Na2ZnSn2S6 in Fdd2
functional: ML-HSE06 hybrid DFT
electronic permittivity: 4.33